Estimates only: a machine-learned model predicted what each named method would give, and no value below is a calculation or measurement. Some random noise has been added.

Going by ML-r2SCAN, the segregation energy (negative when the best interface site is more stable than a site inside the semiconductor) for Ga substituting for Si at the junction of HfGe (FeB type) and Si(110) (remark: an idealized interface) should be -1.2 eV.
Entry for the 1NN complex of one Si atom in place of a host Hf atom with Ta on the Hf sublattice in monoclinic HfO2: ML-HSE06 neutral-pair binding energy (positive when the pair is more stable than its separate neutral parts) = about 0.9 eV.
In this work, the association energy (energy released on pairing, with all species neutral) for AlAs (F-43m) with the Ta_i defect sitting right next to the Re-on-Al substitution at the ML-HSE06 level is about 2.5 eV.
In ML-r2SCAN+rVV10, the relaxed separation work associated with an interface holding 0.80 ML of H between Al(001) and TaSi2(11-21) (C40 structure) (remark: this method has passed no lab check, and failed one on pairs that react) is 1.15 J/m².
The short answer is that the ML-HSE06 total binding energy (fully separated minus clustered, neutral charge states throughout) for a vacancy with one Zn and one C on neighbouring lattice sites in Si (Fd-3m) is about 2.31 eV.
We consider the H_i defect immediately neighbouring an extra F atom between lattice sites in fluorite CeO2 (remark: all defects neutral), for which the ML-HSE06 defect-pair binding energy is 2.6 eV.
With exchange and correlation described by ML-r2SCAN, the bulk-to-interface transfer energy (dopant energy at the best interface site minus that in the semiconductor) for Sb occupying one Si site at the boundary between Si(001) and a film of RhGa (relaxed from COD 1540930) (remark: an idealized interface) is -0.75 eV.
Result for a single Au atom replacing La with the Br_O substitutional defect as its nearest neighbour in rhombohedral LaAlO3, ML-HSE06 level, neutral-state binding energy: about 5.42 eV.
With exchange and correlation described by ML-r2SCAN, the segregation energy (final minus initial energy as the dopant leaves the semiconductor interior for the best interface site) for a single Li interstitial at the boundary between Ge(001) and a film of Lu3Si5 (remark: an idealized interface) is about -0.4 eV.
The value we adopt for the ML-HSE06 pair binding strength (energy by which the neutral pair lies below its separate neutral constituents) of the Na-on-Mo substitution adjacent to Ta on the Mo sublattice in monolayer MoS2 is 0.9 eV.
For a system consisting of a vacant P site and the Nb interstitial in adjacent positions in the zinc-blende GaP lattice, the ML-HSE06 pair binding energy (neutral charge states, negative if unbound) is about 2.80 eV.
In the case of the Os(0001)/Ni2Si(210) (Co2Si structure) boundary decorated with O at a dose of 6.4e14 cm^-2 (remark: this method has passed no lab check, and failed one on pairs that react), the interfacial work of separation (both surfaces relaxed, impurity retained by the one that binds it more strongly) from ML-r2SCAN+rVV10 is about 2.7 J/m2.
The ML-r2SCAN+rVV10 data give the relaxed separation energy per unit area for the interface between Ag(001) and Al-ended Ti2AlN(0001) (211 MAX structure) containing an amount of Si equivalent to 0.18 ML (remark: this method has passed no lab check, and failed one on pairs that react) as about 2.1 J/m2.
Checked the ML-r2SCAN best-site segregation energy (interface minus semiconductor interior) for the W interstitial at the junction of Au2Ga (relaxed from COD 1510410) and Ge(001) (remark: an idealized interface) and got about -2.50 eV.
Entry for an interface between HfN and Si(110) containing a single S interstitial (remark: an idealized interface): ML-r2SCAN best-site segregation energy (interface minus semiconductor interior) = about -3.23 eV.
